- monolayer SnSe2 on Tl(0001): ML-r2SCAN+rVV10 with HSE06 band edges (remark: this method failed a lab check) electron barrier 0.04 eV
- VS<sub>2</sub> contact to 1L GaS: ML-r2SCAN+rVV10 with HSE06 band edges (remark: this method failed a lab check) electron barrier 1.96 eV
- Sn(101) contact to 1L HfSe<sub>2</sub>: ML-r2SCAN+rVV10 with HSE06 band edges (remark: this method failed a lab check) electron barrier 0.23 eV
- monolayer MoS2 on Ru(11-20): ML-r2SCAN+rVV10 with HSE06 band edges (remark: this method failed a lab check) electron barrier 0.95 eV